Machine-learning estimates, not calculations

* HfO2 (space group Pca21), Cu on Hf's site next to Sc on Hf's site: estimated HSE06 pairing energy (positive = bound) for $\mathrm{Cu_{Hf}}^{+}$ + $\mathrm{Sc_{Hf}}^{+}$ → ($\mathrm{Cu_{Hf}}$–$\mathrm{Sc_{Hf}}$)$^{2+}$ 0.84 eV
* 4H-SiC, defect pair of a vanadium interstitial and a P atom occupying a C lattice site: estimated HSE06 pairing energy (positive = bound) for neutral pair from neutral constituents 0.92 eV